Estimates for ideal, clean interfaces

{"compound": "Co2FeAl (111) (Fm-3m)/silver indium sulfide (101) (I-42d) interface", "method": "ML-estimated r2SCAN+rVV10", "remark": "this method failed a lab check: work of separation", "work of separation [J/m²]": 2.55}
{"compound": "titanium ditelluride (0001) (P-3m1)/rhodium (111) (Fm-3m) interface", "method": "ML-estimated r2SCAN+rVV10", "work of separation [J/m²]": 1.71}
{"compound": "magnesium fluoride (100) (P42/mnm)/OsAl2 (101) (I4/mmm) interface", "method": "ML-estimated r2SCAN+rVV10", "work of separation [J/m²]": 1.21}
{"compound": "Ir4Si5 (001) (P21/m)/zinc telluride (100) (F-43m) interface", "method": "ML-estimated r2SCAN+rVV10", "remark": "this method failed a lab check: work of separation", "work of separation [J/m²]": 1.16}
{"compound": "niobium diselenide (0001) (P63/mmc)/strontium nitride iodide (0001) (R-3m) interface", "method": "ML-estimated r2SCAN+rVV10", "remark": "this method failed a lab check: work of separation", "work of separation [J/m²]": 0.17}
{"compound": "chromium tetraboride (100) (Pnnm)/titanium diboride (10-11) (P6/mmm) interface", "method": "ML-estimated r2SCAN+rVV10", "work of separation [J/m²]": 4.29}
{"compound": "zirconium (0001) (P63/mmc)/scandium vanadate (110) (I41/amd) interface", "method": "ML-estimated r2SCAN+rVV10", "remark": "this method failed a lab check: work of separation", "work of separation [J/m²]": 3.03}
{"compound": "P42/mnm RuO2(100) on Fm-3m ThGe(100)", "method": "ML-estimated r2SCAN+rVV10", "work of separation [J/m²]": 3.03}
{"compound": "P-6m2 NbN(10-11) on Fm-3m NaCl(100)", "method": "ML-estimated r2SCAN+rVV10", "remark": "this method failed a lab check: work of separation", "work of separation [J/m²]": 0.96}
{"compound": "palladium monosilicide (101) (Pnma)/potassium bromate (11-20) (R3m) interface", "method": "ML-estimated r2SCAN+rVV10", "remark": "this method failed a lab check: work of separation", "work of separation [J/m²]": 1.16}
{"compound": "osmium (0001)/Nb-terminated Nb2AlC (0001)", "method": "ML-estimated r2SCAN+rVV10", "remark": "this method has passed no lab check, and failed one on pairs that react", "work of separation [J/m²]": 6.02}
{"compound": "vanadium monoboride (001) (Cmcm)/BaAg5 (10-10) (P6/mmm) interface", "method": "ML-estimated r2SCAN+rVV10", "work of separation [J/m²]": 2.11}
{"compound": "cerium (111)/Zr-terminated strontium zirconate (010)", "method": "ML-estimated r2SCAN+rVV10", "remark": "this method failed a lab check: a work of adhesion's change between two substrates", "work of separation [J/m²]": 1.67}
{"compound": "PrCd (111) (Pm-3m)/PaAs2 (001) (P4/nmm) interface", "method": "ML-estimated r2SCAN+rVV10", "work of separation [J/m²]": 1.8}
{"compound": "aluminum (111) (Fm-3m)/titanium (10-11) (P63/mmc) interface", "method": "ML-estimated r2SCAN+rVV10", "work of separation [J/m²]": 3.5}
{"compound": "Pd5B2 (100) (C2/c)/AgScO2 (0001) (R-3m) interface", "method": "ML-estimated r2SCAN+rVV10", "remark": "this method failed a lab check: work of separation", "work of separation [J/m²]": 2.43}
{"compound": "tantalum nitride (10-10) (P-62m)/molybdenum phosphide (0001) (P-6m2) interface", "method": "ML-estimated r2SCAN+rVV10", "work of separation [J/m²]": 4.81}
{"compound": "Ba3As2O8 (0001) (R-3m)/MgB9N (0001) (R-3m) interface", "method": "ML-estimated r2SCAN+rVV10", "work of separation [J/m²]": 0.79}
{"compound": "pentaniobium trisilicide (100) (I4/mcm)/pentatungsten trisilicide (100) (I4/mcm) interface", "method": "ML-estimated r2SCAN+rVV10", "work of separation [J/m²]": 3.7}
{"compound": "lead sulfide (100) (Fm-3m)/barium magnesium niobate (01-11) (P-3m1) interface", "method": "ML-estimated r2SCAN+rVV10", "work of separation [J/m²]": 1.31}
{"compound": "trinickel diselenide (10-11) (R32)/magnesium silicon arsenide (101) (I-42d) interface", "method": "ML-estimated r2SCAN+rVV10", "remark": "this method failed a lab check: work of separation", "work of separation [J/m²]": 0.88}
{"compound": "I4/mmm TaNi2(110) on Pm-3m LiTl(110)", "method": "ML-estimated r2SCAN+rVV10", "work of separation [J/m²]": 2.21}
{"compound": "silver (100) (Fm-3m)/TbMg (100) (Pm-3m) interface", "method": "ML-estimated r2SCAN+rVV10", "work of separation [J/m²]": 2.33}
{"compound": "zirconium disilicide (001) (Cmcm)/LaCuO3 (10-14) (R-3c) interface", "method": "ML-estimated r2SCAN+rVV10", "work of separation [J/m²]": 3.39}
{"compound": "P63/m Nb3S4(10-10) on I4/mcm Mo5Si3(100)", "method": "ML-estimated r2SCAN+rVV10", "work of separation [J/m²]": 2.3}
{"compound": "iron rhodium (110) (Pm-3m)/copper (111) (Fm-3m) interface", "method": "ML-estimated r2SCAN+rVV10", "work of separation [J/m²]": 3.63}
{"compound": "lithium sulfide (110) (Fm-3m)/ZrGeTe4 (010) (Cmc21) interface", "method": "ML-estimated r2SCAN+rVV10", "work of separation [J/m²]": 0.28}
{"compound": "Nb6C5 (021) (C2/m)/niobium (110) (Im-3m) interface", "method": "ML-estimated r2SCAN+rVV10", "work of separation [J/m²]": 4.17}
{"compound": "Al(111) on V-ended V2AlC(0001) (211 MAX structure)", "method": "ML-estimated r2SCAN+rVV10", "remark": "this method has passed no lab check, and failed one on pairs that react", "work of separation [J/m²]": 4.38}
{"compound": "titanium (10-10) (P63/mmc)/yttrium phosphate (100) (I41/amd) interface", "method": "ML-estimated r2SCAN+rVV10", "remark": "this method failed a lab check: work of separation", "work of separation [J/m²]": 1.58}
{"compound": "MgBe2N2 (0001) (P-3m1)/yttrium phosphate (110) (I41/amd) interface", "method": "ML-estimated r2SCAN+rVV10", "work of separation [J/m²]": 0.92}
{"compound": "titanium monoboride (101) (Pnma)/Ta2Ni (101) (I4/mcm) interface", "method": "ML-estimated r2SCAN+rVV10", "work of separation [J/m²]": 5.2}